ML-DFT (r2SCAN) predicts that CaAg6Ge2 (P4/mmm) has a small-sphere absorption in water over the 400–700 nm range of 23.2 μm²/μm³. ML-DFT (r2SCAN) gives Ba6Be4Co2Ir5Rh3 (Amm2) a total magnetic moment per atom of 0.001 μB per atom.